In place of calculations or measurements, all entries below give a machine-learned model's estimate of what the named method would yield. Some random noise has been added.

Next is the Sb_{Se}–N_{i} center in 2H-WSe2, where surrogate HSE06 puts the binding energy (positive if they attract) (between neutral defects) at 1.8 eV.
Modelling a single zinc atom replacing Te next to the iron adatom in single-layer molybdenum ditelluride with surrogate HSE06, one finds that the pairing energy (isolated neutral defects minus neutral pair, positive if bound) is 1.51 eV.
For the binding energy (positive if they attract) (between neutral defects) of the vacancy–Mn complex (V_Zn–Mnᵢ) in wurtzite ZnO, surrogate HSE06 yields 6.5 eV.
The surrogate HSE06 prediction for the binding energy (positive if they attract) (between neutral defects) of the C–N complex (C_i–N_Se) in 2H-tungsten diselenide is about 1.2 eV.
Estimated pair binding energy (neutral charge states, negative if unbound) for the 1NN complex of a single silver adatom with one zirconium atom adsorbed on the sheet in single-layer molybdenum diselenide (surrogate HSE06): 2.3 eV.
Entry for C on As's site next to P on Ga's site in zinc-blende GaAs (F-43m): surrogate HSE06 association energy (positive = bound) for neutral pair from neutral constituents = 1.2 eV.
The surrogate HSE06 number for the binding energy (positive if they attract) (between neutral defects) of a vacancy of Sn next to interstitial S in alpha-SnO (P4/nmm) is about 1.1 eV.
With the surrogate HSE06 functional, the binding energy E$_{b}$ (neutral defects, energy released on pairing) for Re on N's site next to interstitial N in Si2N2O (Cmc21) works out to about 4.4 eV.
Method: surrogate HSE06; property: E_bind for neutral pair from neutral constituents (positive means attraction); structure: the complex formed by nickel replacing zinc and sulfur replacing oxygen in wurtzite zinc oxide; value: about 0.3 eV.
For a tungsten–arsenic defect pair (W(Zr)–As(O)) in monoclinic ZrO2, the association energy (neutral pair from neutral constituents, energy cost of separating the pair) expected from surrogate HSE06 is about 1.3 eV.
For the E_bind (isolated defects minus complex) for neutral pair from neutral constituents for a Br_N-V_N pair in h-BN (#194), the surrogate HSE06 value is 4.44 eV.
[surrogate HSE06] The association energy (positive if bound) for neutral pair from neutral constituents for the O_i–Mn_La pair in A-La2O3 is 1.29 eV.
